ML estimates for materials that may not exist (not simulated directly):

We ran ML-r2SCAN+rVV10 with HSE06 band edges on cubic potassium zinc fluoride (110) on top of cubic magnesium germanide (111), lattice match 2 and found that its VBO (KZnF3 − Mg2Ge) is -5.38 eV.
When cubic magnesium stannide (111) on top of cubic strontium selenide (100) is calculated with ML-r2SCAN+rVV10 with HSE06 band edges, the VBO (Mg2Sn − SrSe) is 2.53 eV.
We ran ML-r2SCAN+rVV10 with HSE06 band edges on I-42m Cu2CdSnTe4(001) on P63mc BeO(10-10) and found that its VBO (Cu2CdSnTe4 − BeO) is 3.96 eV.
When hexagonal lanthanum fluoride selenide (10-10) on top of cubic ScAuSn(110) is calculated with ML-r2SCAN+rVV10 with HSE06 band edges, the VBO (LaSeF − ScAuSn) is -2.25 eV.
When cubic cadmium sulfide (110) on top of cubic germanium(110), lattice match 3 is calculated with ML-r2SCAN+rVV10 with HSE06 band edges, the VBO (CdS − Ge) is -2.01 eV.
We ran ML-r2SCAN+rVV10 with HSE06 band edges on β-PbF2(111) on top of perovskite gadolinium orthogallate (001), lattice match 3 (remark: 4f levels left out) and found that its VBO (PbF2 − GdGaO3) is -0.52 eV.
When fluorite thorium dioxide (110) on top of Ruddlesden-Popper Ba2ZrS4(110) is calculated with ML-r2SCAN+rVV10 with HSE06 band edges, the VBO (ThO2 − Ba2ZrS4) is -1.55 eV.
We ran ML-r2SCAN+rVV10 with HSE06 band edges on trigonal MgO2H2(0001) on top of monoclinic InGa3N4(010) [wurtzite (11-20)], lattice match 2 and found that its VBO (MgO2H2 − InGa3N4) is -2.20 eV.